Estimated by a model fitted to DFT

orthorhombic diniobium carbide (201) on cubic LaPd₃(100) was studied in estimated r2SCAN+rVV10, where its work of separation equals 4.1 J/m^2.
tetragonal bismuth oxyfluoride (001) on monoclinic bismuth vanadate (010) was studied in estimated r2SCAN+rVV10, where its work of separation equals 0.7 J/m^2.
vanadium monoboride (111) with an AgMg(110) overlayer was studied in estimated r2SCAN+rVV10 (remark: this method has passed no lab check, and failed one on pairs that react), where its work of separation equals 2.4 J/m^2.
Within estimated r2SCAN+rVV10, hexagonal zinc oxide (10-10) on B1 lutetium nitride (100) is found to have a work of separation of 1.6 J/m^2.
Within estimated r2SCAN+rVV10, tetragonal Mn₂Au(110) on cubic YPt₃(110) is found to have a work of separation of 3.7 J/m^2.
cubic Ni₃Ge(111) on B3 aluminum antimonide (111)B was studied in estimated r2SCAN+rVV10 (remark: this method failed a lab check: work of separation), where its work of separation equals 2.1 J/m^2.
CsCl-type HoMg(110) on cubic sodium fluoride (100) was studied in estimated r2SCAN+rVV10 (remark: this method failed a lab check: work of separation), where its work of separation equals 0.5 J/m^2.
tetragonal trinickel phosphide (110) on tetragonal V₈N(110) was studied in estimated r2SCAN+rVV10, where its work of separation equals 4.5 J/m^2.
Within estimated r2SCAN+rVV10, bct indium(001) on NaCl-type terbium arsenide (100) is found to have a work of separation of 0.8 J/m^2.
rutile-type ruthenium dioxide (100) on α-SrTa₂O₆(100) was studied in estimated r2SCAN+rVV10 (remark: this method failed a lab check: work of separation), where its work of separation equals 1.5 J/m^2.
Within estimated r2SCAN+rVV10, P-3m1 Ce2N2Se(01-11) on I4/mmm Sr2ZnN2(001) is found to have a work of separation of 0.9 J/m^2.
cubic potassium zinc fluoride (100) on orthorhombic RbO(011) was studied in estimated r2SCAN+rVV10, where its work of separation equals 0.4 J/m^2.
Cmcm SrSn(010) on R-3m PtTe(0001) was studied in estimated r2SCAN+rVV10, where its work of separation equals 1 J/m^2.
Within estimated r2SCAN+rVV10, cubic lanthanum tristannide (110) on trigonal beryllium fluoride (10-11) (remark: this method failed a lab check: work of separation) is found to have a work of separation of 1 J/m^2.
lanthanum gallate (010) with a rhodium(001) overlayer was studied in estimated r2SCAN+rVV10 (remark: this method failed a lab check: a work of adhesion's change between two substrates), where its work of separation equals 2.4 J/m^2.
Within estimated r2SCAN+rVV10, hexagonal Nb₃Se₄(10-10) on anti-K2NiF4-type Ca₄Bi₂O(001) (remark: this method failed a lab check: work of separation) is found to have a work of separation of 1 J/m^2.